Machine-learning estimates, not calculations

crystal, space group, system, theory, remark, result
h-BN, P63/mmc, Sb on B's site next to interstitial Cl, ML-estimated HSE06, shallow levels aren't counted, transition level above valence band (+1/0) 3.59 eV
2H-WS2, P63/mmc, Re substituting for W and the Fe_W substitutional defect side by side, ML-HSE06, shallow levels aren't counted, transition level above valence band (+1/-1) 0.42 eV
diamond, -, phosphorus in place of one carbon atom paired with a chromium atom at an interstitial site, ML-estimated HSE06, shallow levels aren't counted, transition level above valence band (+3/+2) 0.69 eV
monoclinic ZrO2, P21/c, nearest-neighbor pair of barium replacing a zirconium atom and aluminum substituting for zirconium, surrogate HSE06, shallow levels aren't counted, location of ε(-1/-3) above the valence band edge 2.25 eV
molybdenite (MoS2), P63/mmc, C_S substitutional defect and one O atom in an interstitial position side by side, ML-HSE06, shallow levels aren't counted, transition level above valence band (0/-1) 0.95 eV
wurtzite AlN, -, Mn-on-Al substitution immediately neighbouring W substituting for Al, surrogate HSE06, shallow levels aren't counted, E(+2/+1) − E_VBM 1.87 eV
o-HfO2, Pca21, Y at a Hf site beside substitutional Fe on the Hf sublattice, ML-estimated HSE06, shallow levels aren't counted, -1/-2 level relative to the VBM 1.57 eV
4H-SiC, -, Cd on C's site next to Ga on Si's site, estimated HSE06, shallow levels aren't counted, transition level for -1/-2 relative to the VBM 2.14 eV
wurtzite ZnO, P63mc, F occupying one O site immediately neighbouring the Zr-on-Zn substitution, ML-HSE06, shallow levels aren't counted, transition level above valence band (+3/+1) 2.31 eV
anatase TiO2, -, interstitial Ni atom and the O vacancy on neighbouring sites, surrogate HSE06, shallow levels aren't counted, transition level above valence band (+3/+2) 2.9 eV
α-GaN, -, extra Cu atom between lattice sites directly beside Sc occupying one Ga site, ML-estimated HSE06, shallow levels aren't counted, +1/-1 level relative to the VBM 3.08 eV
α-Al2O3, -, Ti_Al substitutional defect paired with the S_O substitutional defect at nearest-neighbour distance, estimated HSE06, shallow levels aren't counted, +5/+3 thermodynamic level (from VBM) 0.17 eV
β-Si3N4, -, Mg on the Si site paired with Se substituting for N, ML-estimated HSE06, shallow levels aren't counted, transition level above valence band (+2/+1) 0 eV
zinc-blende CdTe, F-43m, one N atom in an interstitial position in the first coordination shell of In occupying one Cd site, ML-predicted HSE06, shallow levels aren't counted, energy of the +2/+1 transition above the valence band top 0.04 eV
tetragonal SrTiO3, I4/mcm, one Li atom in an interstitial position directly beside O occupying one Sr site, ML-HSE06, shallow levels aren't counted, +1/0 ionization level above the VBM 2.39 eV
rutile GeO2, -, Li on Ge's site next to interstitial O, estimated HSE06, shallow levels aren't counted, transition level above valence band (-1/-2) 1.85 eV